Learned estimates of DFT results for possibly hypothetical materials (not calculations).

## MnZr₃S₆ in No. 36
ML-hybrid DFT (HSE06) results
estimated bandgap: 0.00 eV

## HfTe₃(001)/LaYO₃(110), fit 4
ML-r2SCAN+rVV10 with HSE06 band edges results
remark: this method failed a lab check
barrier height ΦBn: 5.04 eV

## interface between a-Be₀.₉Er₀.₁O₁.₀₅ and ML WSe₂
ML-r2SCAN with hybrid band edges results
remark: a learned potential made the glass; this method failed a lab check; 4f levels left out
conduction-edge offset (insulator relative to the semiconductor): 2.97 eV

## Ta9Ti4P14 in P-1
ML-DFT (r2SCAN) results
estimated bandgap: 0.00 eV

## HfW3 in Cmme
ML-PBEsol+SOC results
ρ(300 K): 10.3 μΩ cm

## Pb₃Al in contact with a-ZrO₂
ML-DFT (r2SCAN) results
remark: a learned potential made the glass
unrelaxed work of separation: 0.79 J/m²

## RuTi on amorphous ZrO2
ML-DFT (r2SCAN) results
remark: a learned potential made the glass; this method failed a lab check
WF_eff: 3.94 eV

## In0.4375Al0.5625Sb/AlAs0.125Sb0.875 on In0.125Al0.875Sb(001)
ML-HSE06+SOC results
remark: this method failed a lab check
ΔEc (second layer relative to the first layer): -0.08 eV

## amorphous Si63Ta29Ti8 oxide
ML-hybrid DFT (HSE06) results
remark: a learned potential made the glass
estimated Eg (with band tails): 5.04 eV

## WPd₃Bi₈ in No. 148
ML-DFT (r2SCAN) results
estimated bandgap: 0.00 eV

## SrMg₂N₂ in No. 164
ML-DFT (r2SCAN) results
average lattice thermal conductivity κL at 300 K without isotope scattering (Boltzmann transport equation, r2SCAN): 11.1 W/(m K)

## Sr16Ti6IrTaO32 in P2/m
ML-DFT (r2SCAN) results
formation enthalpy: -3.21 eV/atom

## germanium carbide in No. 1
ML-r2SCANh results
electronic dielectric constant: 7.46

## CaCu(OH)4·H2O in P2/c, (100) surface
ML-DFT (r2SCAN) results
surface energy σ: 0.25 J/m²

## Ag₅InS₄ in No. 11
ML-r2SCAN+rVV10 results
shear modulus of elasticity: 13.1 GPa

## R-3m PtCoO2(0001) on Ia-3 Ga2O3(100), fit 2
ML-r2SCAN+rVV10 with HSE06 band edges results
remark: this method failed a lab check
barrier height ΦBn: 0.85 eV